Formula & Symmetry & System & Functional & Remark & Result \\
\hline
glassy Te-Ca-As (27 at.% Ca and 21 at.% As, balance Te) & - & - & ML-r2SCAN with HSE06's shift & a learned potential made the glass; this method failed a lab check & estimated Tauc gap 1.4 eV \\
Ru₈SnK₄O₂ & Fmmm & - & ML-r2SCAN, quasi-harmonic to first order & - & mean linear thermal expansion coefficient at 300 K from r2SCAN 16 ppm/°C \\
Rh₄GaTa & Pnma & - & ML-DFT-r2SCAN & - & formation enthalpy -0.6 eV/atom \\
glassy S-Ge-As (21 at.% Ge and 17 at.% As, balance S) & - & - & ML-DFT-HSE06 & a learned potential made the glass & estimated electronic gap not counting tail states 2.9 eV \\
cubic zirconium tungstate & P2₁3 & Fe in an interstitial position (Feᵢ), growth conditions most conducive to defect formation & ML-r2SCAN with HSE06 band edges & further charges may be stable & formation energy (E_F = E_g/2) -0.1 eV \\
NiP/GaSb(110) Schottky junction & - & - & ML-r2SCAN with HSE06 band edges & this method failed a lab check & Φ_Bn 0.3 eV \\
amorphous In61Mg32Sn7 oxide & - & - & ML-DFT-r2SCAN & a learned potential made the glass & static dielectric constant ε_0 14 \\
AlInCaF₆ & P312 & - & ML-DFT-r2SCAN & - & compression modulus 35 GPa \\
Fe₃V₂Ta(001) surface & P4/mmm & - & ML-DFT-r2SCAN & - & ΔE_NH₃* (r2SCAN) -1.1 eV \\
TlPH₂Se₂ & C2/m & evaluated at temperature T = 300 K & ML-r2SCAN+rVV10 & - & k_L (no isotope scattering) 0.5 W m⁻¹ K⁻¹ \\
Co₂Si/Si(111) Schottky junction, with C segregated at the interface & - & - & ML-DFT-r2SCAN & - & interfacial energy 0.7 J m⁻² \\
AgZn₂F₅ & C2/c & - & ML-r2SCAN0 & without LO-TO splitting & maximum zone-center phonon frequency (no LO-TO splitting) 501 cm-1 \\
ZrSc₂CsTe₂(100) surface & P4/mmm & - & ML-RPBE & - & N adsorption energy (RPBE) -2.3 eV \\
Ba₂P₂TeO₉ & P1̄ & K dopant on a Ba site (K(Ba)) & ML-r2SCAN with HSE06 band edges & further charges may be stable & (0/−) thermodynamic transition level above the valence band edge 1.4 eV \\
amorphous Ge74B18Sr8 & - & - & ML-DFT-r2SCAN & a learned potential made the glass & formation energy per atom 0.1 eV/atom \\
HgCu₃K₈As₃HCl₂₃ & Cmc2₁ & - & ML-DFT-HSE06 & - & estimated bandgap energy 2.5 eV \\
InAs/Ga₀.₈₇₅In₀.₁₂₅As heterojunction (substrate: In₀.₂₅Al₀.₇₅As(001)) & - & - & ML-HSE06 + SOC & this method failed a lab check & valence-band offset (first layer minus the second layer) 0.2 eV \\
Zr₂Ni/AlGaAs₂(110) Schottky junction & - & - & ML-DFT-r2SCAN & - & interfacial energy -0.2 J m⁻² \\
Cd₄Se₃S & Pmm2 & - & ML-r2SCAN+rVV10 & - & shear modulus 15 GPa \\
glassy S-As-Se-Ge-Si (27 at.% As, 8 at.% Se, 6 at.% Ge and 6 at.% Si, balance S) & - & - & an ML model of a learned potential & - & volumetric mass density 2.8 g cm⁻³ \\
Sc₂Fe₂Nb & I4/mmm & - & ML-DFT-r2SCAN & - & estimated bandgap energy 0.0 eV \\
Zr₂Fe₂Y & I4/mmm & - & ML-DFT-r2SCAN & - & compression modulus 86 GPa \\
Sn₃K₄Cs₂Te₉(010) surface & Cmc2₁ & - & an ML model of the study of adsorption in HSE06 (starting from r2SCAN+rVV10's structures) & - & S adsorption energy (HSE06) 0.3 eV \\
glassy zinc phosphorus oxide (Zn₀.₅₉P₀.₄₁O₁.₆₁₅) & - & - & ML-DFT-r2SCAN & a learned potential made the glass & static dielectric constant ε_0 8 \\
YPd₃/SiGe(110) Schottky junction & - & - & ML-r2SCAN with HSE06 band edges & this method failed a lab check & Φ_Bn 0.7 eV \\
glassy silicon hafnium zirconium magnesium oxide (Si₀.₃₉Hf₀.₂₅Zr₀.₂₃Mg₀.₁₃O₁.₈₇) & - & - & ML-r2SCAN+rVV10 & a learned potential made the glass & formation energy per atom -3.3 eV/atom \\
SnCdCu₂Se₂S₂ & C2 & Mn dopant on a Cu site (Mn(Cu)) & ML-DFT-HSE06 & further charges may be stable & (+/0) thermodynamic transition level above the valence band edge 0.8 eV \\
CuGa(SO4)2 & C2/m & - & ML-DFT-r2SCAN & - & electronic dielectric constant 2.9 \\
TaRb₂CsSe₄(100) surface & P4̄2m & - & ML-DFT-r2SCAN & - & ionisation energy 4.6 eV \\
RhYBa₃O₆ & R3̄c & - & ML-DFT-r2SCAN & without LO-TO splitting & maximum zone-center phonon frequency (no LO-TO splitting) 543 cm-1 \\
tricalcium divanadate (Ca₃V₂O₈) & Cmce & - & ML-r2SCAN0 & - & static ε_r 10 \\
Li₄Na₂Cs₃Sb₃S₁₂ & I4̄2m & - & ML-PBEsol+U & without LO-TO splitting & maximum zone-center phonon frequency (no LO-TO splitting) 420 cm-1 \\